Surrogate-model predictions

Compound & Theory & Remark & Work of separation [J/m²] \\
\hline
AgMg(110) on TiN(110) (rock salt structure) & estimated r²SCAN+rVV10 & this method has passed no lab check, and failed one on pairs that react & 2.18 \\
hexagonal Tc(0001) grown on 1T'-MoTe$_2$(001) & estimated r²SCAN+rVV10 & - & 1.72 \\